Estimates, from a fitted model

# ML-estimated band gap [electronvolts]; ML-estimated volume modulus [GPa]; ML-estimated maximum zone-centre phonon frequency [cm⁻¹]; ML-estimated Debye temperature [kelvins]; ML-estimated static dielectric constant
LaBe3P3 = 0.45, 88, 593, 510, 21
Ga10Pb6S17.85Se3.15 = 2.24, 39.5, 396, 230, 26
KTl0.25Bi7.25Pb3.5Se15 = 0.49, 41.2, 170, 170, 110
CsHgBiSe3 (Cmcm) = 1.43, 19.6, 212, 120, 20
BaEu4O7 = 3.45, 129, 552, 350, 21
NaAlGa2Si2N6 = 4.57, 175, 956, 730, 10
CsPbI2.22Br0.78 = 1.95, 12.7, 123, 110, 18
Ba2LaGa0.96Al0.04S5 = 3.21, 49.1, 411, 260, 16